These calculated values have been blurred a little, so none is exact.

The conduction band offset of Ag2SiS3 with respect to Li3Sb for the monoclinic Ag2SiS3 (001)/cubic Li3Sb (100) interface, according to approximate r²SCAN+rVV10 with HSE06 band edges, is about 0.15 eV.
Q: What is the approximate r²SCAN+rVV10 with HSE06 band edges conduction band offset of MgTiO3 with respect to Sb2Te2Se for the rhombohedral MgTiO3 (0001)/rhombohedral Sb2Te2Se (0001) interface? A: about 3.95 eV.
The approximate r²SCAN+rVV10 with HSE06 band edges functional places the conduction band offset of As2Se3 with respect to Ar for the monoclinic As2Se3 (010)/cubic Ar (110) interface at about -3.30 eV.
Here the conduction band offset of NaF with respect to NdOCl for the cubic NaF (100)/PbFCl-type NdOCl (001) interface (remark: 4f levels left out) is given by approximate r²SCAN+rVV10 with HSE06 band edges as 2.63 eV.
Q: What is the approximate r²SCAN+rVV10 with HSE06 band edges conduction band offset of HfO2 with respect to La2SiO5 for the cubic HfO2 (110)/X1-La2SiO5 (100) interface? A: about -0.40 eV.
The predicted conduction band offset of CsCl with respect to Y2SiO5 for the cubic CsCl (100)/monoclinic Y2SiO5 (10-1) interface, using approximate r²SCAN+rVV10 with HSE06 band edges, is about -0.21 eV.
Note on the trigonal TiS2 (0001)/cubic Lu2O3 (110) interface: conduction band offset of TiS2 with respect to Lu2O3 with approximate r²SCAN+rVV10 with HSE06 band edges is about -4.37 eV.
The predicted conduction band offset of BeO with respect to SnSe for the hexagonal BeO (10-10)/SnSe (010) [Cmcm] interface, using approximate r²SCAN+rVV10 with HSE06 band edges, is about 4.65 eV.
In the case of P63/mmc BN(0001) on Pm-3m CsAu(110), the conduction band offset of BN with respect to CsAu from approximate r²SCAN+rVV10 with HSE06 band edges is about 1.23 eV.
The conduction band offset of MgO with respect to PbZrO3 for the rock-salt MgO (100)/orthorhombic PbZrO3 (001) interface, according to approximate r²SCAN+rVV10 with HSE06 band edges, is about 2.9 eV.
Next is the cubic ZrO2 (111)/triclinic In4Sn3O12 (01-1) interface, where approximate r²SCAN+rVV10 with HSE06 band edges puts the conduction band offset of ZrO2 with respect to In4Sn3O12 at 2.46 eV.
Based on approximate r²SCAN+rVV10 with HSE06 band edges, the conduction band offset of Co3O4 with respect to AlGaAs2 for the spinel Co3O4 (110)/tetragonal AlGaAs2 (112) [zincblende (110)] interface is estimated at about -0.5 eV.
Approximate r²SCAN+rVV10 with HSE06 band edges | P2/c InNbO4(110) on F-43m BN(110) | conduction band offset of InNbO4 with respect to BN | -2.5 eV
In the approximate r²SCAN+rVV10 with HSE06 band edges description of the pyrochlore Lu2Sn2O7 (110)/monoclinic Cu2GeS3 (010) interface, the conduction band offset of Lu2Sn2O7 with respect to Cu2GeS3 is about 1.2 eV.
Based on approximate r²SCAN+rVV10 with HSE06 band edges, the conduction band offset of GaAs with respect to Sb2S3 for the cubic GaAs (110)/orthorhombic Sb2S3 (100) interface is estimated at about 0.8 eV.
The approximate r²SCAN+rVV10 with HSE06 band edges number for the conduction band offset of YOF with respect to TlInS2 of the rhombohedral YOF (0001)/hexagonal TlInS2 (0001) interface is about 2.48 eV.
